At the ML-r²SCAN level, Ca3GaGePd (C2221) shows a ΔHf of -0.67 eV per atom.